These calculated values have been blurred a little, so none is exact.

Property: transition level below conduction band (+2/+1); system: the La–N complex (La_Hf–N_O) in o-HfO2 (Pca21); approximate HSE06 value: about 4.1 eV.
The approximate HSE06 number for the transition level below conduction band (+1/0) of the Mn–O complex (Mn_Ga–O_N) in GaN is 1.78 eV.
For a system consisting of the vacancy–H complex (Va_Hf–H_i) in ZrHfO4 (Pc, an ordered alloy), the approximate HSE06 transition level below conduction band (-1/-3) is 3.55 eV.
Next is the Al–Al complex (Al_Si–Al_Si) in Si, where approximate HSE06 puts the transition level below conduction band (0/-1) at about 1.00 eV.
Question: For an oxygen divacancy (Va_O–Va_O) in cubic Sc2O3 (Ia-3), what is the transition level below conduction band (+3/+2) in approximate HSE06? Answer: about 2.55 eV.
Method: approximate HSE06; property: transition level below conduction band (+1/0); structure: the Be–vacancy pair (Be_C–Va_C) in cubic diamond (C); value: 5.40 eV.
Q: What is the approximate HSE06 transition level below conduction band (+2/+1) for the Mg–Si complex (Mg_Al–Si_Al) in rhombohedral AlLaO3? A: about 5.1 eV.
The entry for the S–vacancy complex (S_O–Va_O) in baddeleyite-type HfO2 (remark: a level of S_O–v_O may be missing) records the approximate HSE06 transition level below conduction band (0/-2) as 0.2 eV.
The table lists the approximate HSE06 transition level below conduction band (+3/+1) for Nb on Sn's site next to a vacancy of O in rutile SnO2 (P42/mnm) as 0.56 eV.
The approximate HSE06 value of the transition level below conduction band (+2/0) for the O–S complex (O_N–S_N) in GaN is about -0.1 eV.
We consider the Ca–vacancy complex (Ca_Al–Va_O) in α-Al2O3 (R-3c) (remark: at or just beyond a band edge in HSE06), for which the approximate PBE0 transition level below conduction band (-1/-2) is about 0.40 eV.
Estimated transition level below conduction band (+3/+2) for the C–vacancy complex (C_O–Va_O) in ZrHfO4 (Pc, an ordered alloy) (approximate HSE06): about 3.3 eV.
